Formula  Method  Remark  Formation energy [eV/atom]
a-Si21.1Al18.7O39.7N20.4  ML-r²SCAN  a learned potential made the glass  -2.29
amorphous germanium-silicon-tellurium-selenium (5 at.% Ge, 34 at.% Si, 38 at.% Te and 23 at.% Se)  ML-r2SCAN+D3  a learned potential made the glass  -0.12
a-Si-Sc-Y-O (cation ratio Si:Sc:Y = 71:15:14)  ML-r²SCAN  a learned potential made the glass  -3.13
a-Si-Ta-La-O (cation ratio Si:Ta:La = 46:44:10)  ML-r²SCAN  a learned potential made the glass  -3.02
amorphous germanium-antimony-selenium-sulfur (4 at.% Ge, 12 at.% Sb, 37 at.% Se and 47 at.% S)  ML-r2SCAN+D3  a learned potential made the glass  0.01
amorphous Si11Ge10Se79  ML-r2SCAN+D3  a learned potential made the glass  -0.16
amorphous S39Mg27La22Al12 oxide  ML-r²SCAN  a learned potential made the glass  -2.90
amorphous gallium-antimony-selenium (14 at.% Ga, 10 at.% Sb and 76 at.% Se)  ML-r2SCAN+D3  a learned potential made the glass  -0.19
a-Si-Ta-Y-O (cation ratio Si:Ta:Y = 55:34:11)  ML-r²SCAN  a learned potential made the glass  -3.02
amorphous La56Co36Y8 oxide  ML-r²SCAN  a learned potential made the glass  -2.96
amorphous gallium-aluminum-antimony-tellurium-sulfur (13 at.% Ga, 7 at.% Al, 16 at.% Sb, 43 at.% Te and 21 at.% S)  ML-r2SCAN+D3  a learned potential made the glass  -0.31
amorphous Al54Si37Sc9 oxide  ML-r²SCAN  a learned potential made the glass  -3.09
a-Ta16.6Si11.6La5O56.1N10.7  ML-r²SCAN  a learned potential made the glass  -2.73
amorphous Si41La38Ti21 oxide  ML-r²SCAN  a learned potential made the glass  -3.31
amorphous nickel-selenium (38 at.% Ni and 62 at.% Se)  ML-r2SCAN+D3  a learned potential made the glass  -0.58
amorphous Al51Si44Y5 oxynitride with 6% N  ML-r²SCAN  a learned potential made the glass  -2.92
amorphous Si58La35Ti7 oxynitride with 10% N  ML-r²SCAN  a learned potential made the glass  -3.04
amorphous La/Mg-doped SiO2 (7 cation % La and 6 cation % Mg)  ML-r²SCAN  a learned potential made the glass  -2.97
a-Si18.8Sc12La6.4Al2.8O41.4N18.6  ML-r²SCAN  a learned potential made the glass  -2.68
amorphous Si63Mg37 oxynitride with 27% N  ML-r²SCAN  a learned potential made the glass  -2.37
amorphous Si59Sr21Ta12Ti8 oxynitride with 23% N  ML-r²SCAN  a learned potential made the glass  -2.57
amorphous Sb24Ge15Se61  ML-r2SCAN+D3  a learned potential made the glass  -0.18
amorphous Si37Sb15Se27S21  ML-r2SCAN+D3  a learned potential made the glass  -0.27
a-Si31.9La6.1O40.3N21.7  ML-r²SCAN  a learned potential made the glass  -2.32